| formula | space group | case | method | remark | result |
|---|---|---|---|---|---|
| La3CdBS7 | P63, hexagonal | antisite boron on the cadmium sublattice, at the defect's most favorable μ limit | ML-r²SCAN with HSE06 band edges | further charges may be stable | formation energy ΔE_f with the Fermi level at the center of the bandgap 0.90 eV |
| Si2ON2 | Cmc21 | interstitial Li | an ML model of the study of a defect (r²SCAN, against HSE06's band edges, with one trapped carrier's self-interaction removed) | further charges may be stable | defect formation energy (DFE) with E_F at the center of the band gap, under defect-favoring growth conditions 0.36 eV |
| YTaO4 | P2/c | Mg on Y's site, in the growth that favours it most | ML-r²SCAN with HSE06 band edges | further charges may be stable | formation energy ΔE_f with the Fermi level at the center of the bandgap 0.54 eV |
| Na3CsO2 | Ibam | Ca on Cs's site, in the growth that favours it most | ML-r²SCAN with HSE06 band edges | further charges may be stable | formation energy ΔE_f with the Fermi level at the center of the bandgap 0.64 eV |
| SiO2 | C2221, orthorhombic | carbon replacing oxygen, at the defect's most favorable μ limit | ML-r²SCAN with HSE06 band edges | further charges may be stable | formation energy ΔE_f with the Fermi level at the center of the bandgap 4.24 eV |
| ordered InAs0.875P0.125 | F-43m, cubic | cobalt replacing indium, at the defect's most favorable μ limit | ML-r²SCAN+rVV10 with HSE06 band edges | further charges may be stable | formation energy ΔE_f with the Fermi level at the center of the bandgap 1.65 eV |
| cubic Sm2O3 | - | antisite samarium on the oxygen sublattice, at the defect's most favorable μ limit | ML-r²SCAN+rVV10 with HSE06 band edges | further charges may be stable | formation energy ΔE_f with the Fermi level at the center of the bandgap 0.54 eV |
| ThHf2S6 | P-31m, trigonal | vacant sulfur site, at the defect's most favorable μ limit | ML-r²SCAN with HSE06 band edges | further charges may be stable | formation energy ΔE_f with the Fermi level at the center of the bandgap 1.20 eV |
| La3Au3Bi4 | I-43d, cubic | sulfur replacing bismuth, at the defect's most favorable μ limit | ML-r²SCAN+rVV10 with HSE06 band edges | further charges may be stable | formation energy ΔE_f with the Fermi level at the center of the bandgap 1.75 eV |
| olivine-type Er2ZnS4 | - | zirconium replacing erbium | an ML model of the study of a defect (r²SCAN, against HSE06's band edges) | further charges may be stable | defect formation energy (DFE) with E_F at the center of the band gap, under defect-favoring growth conditions -0.10 eV |
| BaMo3O10 | P21/c, monoclinic | molybdenum self-interstitial, at the defect's most favorable μ limit | ML-r²SCAN with HSE06 band edges | further charges may be stable | formation energy ΔE_f with the Fermi level at the center of the bandgap -0.09 eV |
| BaSr2Ca3AsP3 | P-1 | Zr on Ca's site, in the growth that favours it most | ML-r²SCAN+rVV10 with HSE06 band edges | further charges may be stable | formation energy ΔE_f with the Fermi level at the center of the bandgap 0.65 eV |
| TaVO5 | P21/c, monoclinic | interstitial beryllium, at the defect's most favorable μ limit | ML-r²SCAN with HSE06 band edges | further charges may be stable | formation energy ΔE_f with the Fermi level at the center of the bandgap -1.29 eV |
| BaP3 | C2/m, monoclinic | tantalum replacing phosphorus, at the defect's most favorable μ limit | ML-r²SCAN+rVV10 with HSE06 band edges | further charges may be stable | formation energy ΔE_f with the Fermi level at the center of the bandgap 3.42 eV |
| Sr4RhPO8 | Cmmm, orthorhombic | vacant rhodium site, at the defect's most favorable μ limit | ML-r²SCAN with HSE06 band edges | further charges may be stable | formation energy ΔE_f with the Fermi level at the center of the bandgap 0.12 eV |
| Al2HfSe5 | Pnma, orthorhombic | zirconium replacing hafnium, at the defect's most favorable μ limit | ML-r²SCAN+rVV10 with HSE06 band edges | further charges may be stable | formation energy ΔE_f with the Fermi level at the center of the bandgap 0.07 eV |